| Crystal | Space group | Functional | Bulk modulus divided by modulus of rigidity |
|---|---|---|---|
| tetragonal Al7SiNi2Pd2 | I41/amd, #141 | ML-r2SCAN meta-GGA | 2.12 |